Output of a DFT surrogate for materials that may not exist (not simulated directly):

## a-Ta0.9Sr0.1O1.71N0.43 in contact with silicon
ML-r2SCAN with hybrid band edges results
remark: a learned potential made the glass; this method failed a lab check
electron barrier height: 0.5 eV

## a-Ti0.7Ta0.3O1.56N0.39 in contact with 1L-WSe2
ML-r2SCAN with hybrid band edges results
remark: a learned potential made the glass; this method failed a lab check
electron barrier height: -0.3 eV

## a-Al0.5Lu0.5O1.09N0.27 in contact with gallium nitride
ML-r2SCAN with hybrid band edges results
remark: a learned potential made the glass; this method failed a lab check
electron barrier height: 1.6 eV

## a-Ge0.8Ta0.2O2.1 in contact with indium antimonide
ML-r2SCAN with hybrid band edges results
remark: a learned potential made the glass; this method failed a lab check
electron barrier height: 2.3 eV

## amorphous Si0.7Hf0.3O2 on Si
ML-r2SCAN with hybrid band edges results
remark: a learned potential made the glass; this method failed a lab check
electron barrier height: 2.4 eV

## a-Si0.9Lu0.1N1.3 in contact with 4H-SiC
ML-r2SCAN with hybrid band edges results
remark: a learned potential made the glass; this method failed a lab check
electron barrier height: 1.2 eV

## a-B2O3 in contact with InGaAs2
ML-r2SCAN with hybrid band edges results
remark: a learned potential made the glass; this method failed a lab check
electron barrier height: 5.1 eV

## a-Sc0.8La0.2O1.5 in contact with InGaAs2
ML-r2SCAN with hybrid band edges results
remark: a learned potential made the glass; this method failed a lab check
electron barrier height: 2.8 eV